Estimates, from a fitted model

For each compound: ML-estimated band gap energy [eV]; ML-estimated enthalpy of formation [eV/atom]; ML-estimated thermal expansion coefficient α [10⁻⁶ K⁻¹]
P3C3S [Cm] = 2.44 0.49 24
BaGeSe3 [P63/mmc] = 1.83 -1.21 16
BaSn(CaO3)2 [R-3] = 3.92 -2.70 11
GaBi0.14As0.86 = 0.63 -0.35 6.2
Ba2Ce2Mn2O13Si3 = 3.19 -3.24 9
Ti(SnS2)2 [P42/mbc] = 0.69 -0.88 16
P3CBr13O2 [P21] = 3.32 -0.59 33
Bi3Mo2NO11 = 2.72 -1.54 11
Zn0.43Mn2.57O4 = 2.18 -2.03 8
Cu1.7Ag0.3ZnSnSe4 = 1.00 -0.48 9
Ga0.71In0.29As0.9Sb0.1 = 0.86 -0.34 6.2
Cr0.95Co0.05PbO4 = 2.03 -1.60 15
Eu0.8La0.2GdO3 = 3.64 -3.65 8
AsO2F = 4.76 -1.60 19
KCaB5O9 = 4.85 -2.78 17
Eu2AgCI3N2 = 2.31 -1.00 18